Values estimated by a neural network for known or invented materials (not first-principles results)

At the ML-r2SCAN level, orthorhombic CuSbOTe (space group #57) shows a predicted band gap of 0.39 eV.
At the ML-r2SCAN+rVV10 with HSE06 band edges level, the single-layer SnO/Rh (110) interface (remark: this method failed a lab check) shows an n-type SBH of 2.12 eV.
According to ML-DD-RSH-CAM, carbon replacing antimony in tetragonal ordered AlSb0.5As0.5 (space group #115) (remark: further charges may be stable) has an E(0/1-) - E_VBM of 0.04 eV.
At the ML-r2SCAN+rVV10 level, P63/mmc TaS2(0001) on I-4 ZnAl2Te4(100) (remark: this method failed a lab check) shows a work of separation of 0.16 J/m².
According to ML-r2SCAN+rVV10, a-S0.42Te0.31Zn0.27 (remark: a learned potential made the glass) has a formation energy of -0.33 eV/atom.
According to ML-HSE06 + SOC, GaAs0.5Sb0.5/In0.6875Al0.3125As on GaSb(110) (remark: this method failed a lab check) has a conduction-band edge of In0.6875Al0.3125As above that of GaAs0.5Sb0.5 of -0.03 eV.
At the ML-r2SCAN with HSE06's shift level, a-Sn0.72Hf0.28Ox (remark: a learned potential made the glass; this method failed a lab check) shows a predicted optical band gap (Tauc) of 2.97 eV.
At the ML-r2SCAN+rVV10 level, trigonal PAgS (space group #156) shows an E_f of -0.03 eV/atom.
According to ML-r2SCAN+U, AlCr3Co4F20 (space group P-1) has a predicted band gap of 2.41 eV.
At the ML-HSE06 level, zirconium replacing lanthanum in monoclinic LaPoF (space group #11) (remark: further charges may be stable) shows an E(0/1-) - E_VBM of 1.52 eV.
According to ML-r2SCAN, a (130)-oriented orthorhombic HfIrCu surface (space group #63) has a surface energy per unit area of 1.99 J/m².
At the ML-r2SCAN+rVV10 level, a-Se0.4Ta0.36Te0.17Ge0.07 (remark: a learned potential made the glass) shows a mass per unit volume of 8.33 g cm⁻³.
According to ML-RPBE, a (110)-oriented cubic Sc4Si surface (space group #225) has a RPBE ΔE_ads(*H) of -1.02 eV.
At the ML-r2SCAN level, orthorhombic Ca2Rh2Pt (space group #71) shows a free-carrier plasma frequency of 4.64 eV.
At the ML-r2SCAN level, a (100)-oriented orthorhombic MnScGaS4 surface (space group #62) shows a surface energy per unit area of 0.57 J/m².
According to ML-HSE06 + SOC, the In0.1875Ga0.8125Sb/In0.125Al0.875As0.4375Sb0.5625 interface, coherently strained to (001)-oriented GaSb (remark: this method failed a lab check) has a valence-band edge of In0.1875Ga0.8125Sb above that of In0.125Al0.875As0.4375Sb0.5625 of 0.62 eV.
At the ML-r2SCAN level, V4GaPN2 (space group P42/nmc) shows a bulk modulus B of 183 GPa.
According to ML-r2SCAN, monoclinic Ba3YAu2 (space group #12) has an E_f of -0.52 eV/atom.
According to ML-HSE06 + SOC, the GaN/In0.0625Al0.8125Ga0.125N interface, coherently strained to (0001)-oriented GaN (remark: this method failed a lab check) has a conduction-band edge of In0.0625Al0.8125Ga0.125N above that of GaN of 0.79 eV.
According to ML-r2SCAN with HSE06 band edges, a vacant silicon site in triclinic Si2ON2 (space group #1) (in the growth that favours it most) (remark: further charges may be stable) has a formation energy with the Fermi level at midgap of 7.90 eV.
According to ML-r2SCAN, orthorhombic Tb3Zr3Mn2Si4Rh6 (space group #69) has an E_f of -0.90 eV/atom.
At the ML-r2SCAN level, a (101)-oriented triclinic C42H30N2O2 surface (space group #2) (from the bulk band edges) shows an IP of 5.39 eV.
According to ML-HSE06, rhombohedral CdPdCl6 (space group #166) has a predicted band gap of 2.15 eV.
According to ML-r2SCAN, the crystalline Mo3ZrC4–a-Al2O3 interface (remark: a learned potential made the glass) has an unrelaxed work of separation of 1.15 J/m².
At the ML-r2SCAN level, monoclinic Sr2AuAs2 (space group #12) (remark: without LO-TO splitting) shows a top zone-centre optical mode of 202 cm^-1.
At the ML-r2SCAN level, rhombohedral CuY2Ir9 (space group #166) shows an E_f of -0.37 eV/atom.
At the ML-r2SCAN, quasi-harmonic to first order level, rhombohedral As2HoS (space group #167) shows an average linear CTE at 300 K (r2SCAN) of 11.6 ×10⁻⁶ K⁻¹.
According to ML-r2SCAN, Mg and Pt on each other's sites in CaMg2Pt6O15 (space group C2/c) (charge: 0) has a site-exchange energy for two neighboring atoms of 1.04 eV.
At the ML-r2SCAN+rVV10 level, rhombohedral Sn3RhMg8 (space group #166) shows a shear modulus μ of 25.9 GPa.
At the ML-HSE06 + SOC level, the In0.8125Ga0.1875As0.75P0.25/Cd0.25Mg0.75S0.6875Te0.3125 interface, coherently strained to (001)-oriented InP (remark: this method failed a lab check) shows a conduction-band edge of Cd0.25Mg0.75S0.6875Te0.3125 above that of In0.8125Ga0.1875As0.75P0.25 of 0.92 eV.
According to ML-r2SCAN, monoclinic Mg3Zr2TaN6 (space group #12) has an E_f of -1.49 eV/atom.
At the ML model of a dielectric-dependent hybrid + SOC level, the Ca0.5Pb0.5Zr0.5Sn0.5O3/PbTiO3 interface, coherently strained to (001)-oriented BaSn0.5Ti0.5O3 (remark: this method failed a lab check) shows a valence-band edge of Ca0.5Pb0.5Zr0.5Sn0.5O3 above that of PbTiO3 of -0.28 eV.